Machine-learning estimates, not calculations

estimated r2SCAN predicts that interstitial indium diffusion in rhombohedral lanthanum aluminum oxide (q=+3) has a migration barrier of 1.18 eV.